Estimates for ideal, clean interfaces

* cadmium fluoride (111)/lanthanum niobate (110) stack: ML-estimated r²SCAN+rVV10 work of separation per unit area 0.99 J/m^2
* cubic hafnium oxide (111)/neodymium oxyselenide (0001) stack: ML-estimated r²SCAN+rVV10 work of separation per unit area 1.27 J/m^2
* Mo₂GaC(0001)/yttrium phosphate (100) stack: ML-estimated r²SCAN+rVV10 (remark: this method failed a lab check: work of separation) work of separation per unit area 1.2 J/m^2
* I4/m Ti4O5(101) on P63/mmc V2AlC(0001): ML-estimated r²SCAN+rVV10 work of separation per unit area 3.96 J/m^2